a-Sb2Se59Te39 by ML-r2SCAN+rVV10 (remark: a learned potential made the glass) → Young's modulus 15.8 GPa
a-Ge9Se47S44 by ML-r2SCAN+rVV10 (remark: a learned potential made the glass) → Young's modulus 10.9 GPa
amorphous Si33Se43S24 by ML-r2SCAN+rVV10 (remark: a learned potential made the glass) → Young's modulus 12.9 GPa
amorphous 61.5SrO–35.9SiO2–2.6Al2O3 (mol%) by ML-r2SCAN+rVV10 (remark: a learned potential made the glass) → Young's modulus 63 GPa
amorphous 50.4In2O3–25.6SnO2–24.1SiO2 (mol%) by ML-r2SCAN+rVV10 (remark: a learned potential made the glass) → Young's modulus 103 GPa
a-Si0.53Zr0.47O0.979N0.68 by ML-r2SCAN+rVV10 (remark: a learned potential made the glass) → Young's modulus 135 GPa
amorphous 47.1Ta2O5–52.9TiO2 (mol%) by ML-r2SCAN+rVV10 (remark: a learned potential made the glass) → Young's modulus 98 GPa
a-Si64Al30Ni6 by ML-DFT (r2SCAN) (remark: a learned potential made the glass; the modulus is about 15% above a fully relaxed glass's) → Young's modulus 102 GPa
a-As51Ge22La27 by ML-r2SCAN+rVV10 (remark: a learned potential made the glass) → Young's modulus 49.7 GPa
a-Si0.74Mg0.12Al0.08B0.06O0.557N0.835 by ML-r2SCAN+rVV10 (remark: a learned potential made the glass) → Young's modulus 173 GPa
a-Zr0.68La0.2Al0.12O1.249N0.394 by ML-r2SCAN+rVV10 (remark: a learned potential made the glass) → Young's modulus 125 GPa
amorphous 61.9SnO2-29In2O3-9ZnO (mol%) by ML-r2SCAN+rVV10 (remark: a learned potential made the glass) → Young's modulus 117 GPa